Machine-learning estimates, not calculations

α-quartz SiO2, nearest-neighbour configuration of As on the Si sublattice and the Sc_Si substitutional defect | ML-predicted HSE06 (remark: shallow levels aren't counted) | energy of the +1/0 transition above the valence band top: 0.56 eV
monoclinic ZrO2 in P21/c, first-neighbour pair formed by Ti on the Zr sublattice and one Nb atom in place of a host Zr atom | surrogate HSE06 | neutral binding energy: 0.36 eV
4H-SiC in P63mc, Sn on C's site next to interstitial C | surrogate HSE06 | binding energy of the pair in charge state +2: 1.42 eV
α-Al2O3, silicon replacing an oxygen atom paired with a nitrogen atom at an interstitial site | ML-HSE06 | binding energy (attraction positive) for Si_O(0) + N_i(-1) → Si_O–N_i(-1): 1.64 eV
Ge in Fd-3m, Ga migration by the interstitial mechanism, diamond-cubic, charge +3 | ML-estimated HSE06 | long-range migration barrier: 0.9 eV
cuprite Cu2O, nearest-neighbour configuration of the Sc_Cu substitutional defect and Ti substituting for Cu | estimated HSE06 | energy gain upon Sc_Cu(+1) + Ti_Cu(+1) → Sc_Cu–Ti_Cu(+2): -0.28 eV
monoclinic HfO2, Te_O substitutional defect adjacent to the Hf vacancy | ML-HSE06 | fixed-charge binding energy (q = -4): 2.5 eV
LiTaO3 in R3c, interstitial sodium diffusion, rhombohedral, charge +1 | estimated r2SCAN | migration barrier: 1.46 eV